| Crystal | Space group | Method | Heat of formation [eV per atom] |
|---|---|---|---|
| lithium plutonium oxide Li5PuO6 | C2/m | ML-r²SCAN | -2.4 |